Estimates for ideal, clean interfaces

Im3̄m Fe(110) covered by Cmmm BiTi₈O₇(010) was studied in surrogate r2SCAN+rVV10, where its work of separation equals 3.45 J/m². F4̄3m ZnS(111)A covered by P3̄m1 ZrTe₂(0001) was studied in surrogate r2SCAN+rVV10 (remark: this method failed a lab check: work of separation), where its work of separation equals 0.29 J/m². P6/mmm ThIr₅(0001) covered by Fm3̄m Ir₂P(100) was studied in surrogate r2SCAN+rVV10, where its work of separation equals 5.25 J/m². Within surrogate r2SCAN+rVV10, Fd3̄m LiGa(100) covered by Fm3̄m NbC(100) is found to have a work of separation of 1.79 J/m².